Surrogate-model predictions

compound	space group	system	theory	migration barrier [eV]
orthorhombic yttrium fluoride	No. 62	Se interstitial migration, q = +2	estimated HSE06	1.28